Machine-learning estimates, not calculations

| formula | method | remark | work of interfacial separation [J/m2] |
|---|---|---|---|
| Pm-3m CoAl(110) on Amm2 BaTiO3(100) | ML-r²SCAN+rVV10 | this method failed a lab check: work of separation | 1.96 |